Estimates from a network trained on simulations for possibly hypothetical materials.

Sc3In4BiSe4S8 (No. 11) by ML-DFT-r2SCAN (remark: without LO-TO splitting) => ω_max(Γ) 349 1/cm
Ca2LaNbO6 (No. 7) by ML-r2SCANh (remark: without LO-TO splitting) => ω_max(Γ) 755 1/cm
PbAl2S4 (No. 66) by ML-r2SCAN+rVV10 (remark: without LO-TO splitting) => ω_max(Γ) 519 1/cm
SmOCl (No. 129) by ML-PBEsol+U (remark: without LO-TO splitting) => ω_max(Γ) 499 1/cm
LaVTe2O2 (No. 11) by ML-DFT-r2SCAN (remark: without LO-TO splitting) => ω_max(Γ) 637 1/cm
Cs2AsS5 (No. 111) by ML-r2SCAN+rVV10 (remark: without LO-TO splitting) => ω_max(Γ) 501 1/cm
KCa2IO6 (No. 14) by ML-DFT-r2SCAN (remark: without LO-TO splitting) => ω_max(Γ) 732 1/cm
MgSnN2 (No. 166) by ML-r2SCANh (remark: without LO-TO splitting) => ω_max(Γ) 625 1/cm
C4H6LiN3O6 (P-1) by ML-r2SCAN+rVV10 (remark: without LO-TO splitting) => ω_max(Γ) 3588 1/cm
WPt2 (Immm) by ML-DFT-r2SCAN (remark: without LO-TO splitting) => ω_max(Γ) 177 1/cm
La2BiTaO7 (No. 63) by ML-DFT-r2SCAN (remark: without LO-TO splitting) => ω_max(Γ) 785 1/cm
CsRbLiAsO4 (No. 1) by ML-r2SCAN+U (remark: without LO-TO splitting) => ω_max(Γ) 848 1/cm